Estimates, from a fitted model

For each compound: ML-estimated elastic modulus E [gigapascals]; ML-estimated bulk modulus [GPa]; ML-estimated hardness H [GPa]; ML-estimated characteristic Debye temperature [K]
SrSm2Sc2O7 200 152 9.3 495
Al2 Ni1 140 122 7.5 491
Ca2Ge5Sr2Tm4 90 58 3.57 269
F1 Pt3 (Pm-3m) 140 215 1.98 219
Ti0.6Zr0.4B2 551 241 24.5 1062
Ge4Ag10O13 42 81 2.69 212
W1 Zn1 240 197 4.49 353
Ag2S0.93Se0.07 27 59 0.350 146
B4 Ga2 W1 330 200 14.5 542
B3 Ru1 440 274 25.1 795
Zr0.75V0.25C0.94 410 227 28.8 711
erbium dichloride (ErCl2) (Fm-3m) 40 29.8 1.80 198
P63/mcm Ge0.9Si2.1Y5 130 74 5.3 344
I4/mmm CaSm2Al2O7 260 172 12.7 606
Ca2 Li1 N2 Zn1 140 81 6.3 495
Fe0.75Zn0.25 150 131 2.82 381